# Surrogate-model predictions for possibly hypothetical materials (not first-principles results)

formula & method & interface energy [J m⁻²] \\
\hline
WB on GaN(000-1) & ML-r2SCAN & 2.08 \\
ScNi$_2$Ga/boron arsenide (110) interface & ML-r2SCAN & 0.37 \\
zirconium/germanium(001) interface & ML-r2SCAN & -1.97 \\
scandium monogermanide/diamond(110) interface & ML-r2SCAN & 3.28 \\
yttrium arsenide/gallium nitride (0001) interface & ML-r2SCAN & 1.43 \\
ErGa$_3$/Ga$_2$AsSb(001) interface & ML-r2SCAN & 0.31 \\
In on InAlAs2(110) & ML-r2SCAN & 0.35 \\
OsB2 on 4H-SiC(000-1) & ML-r2SCAN & 1.88 \\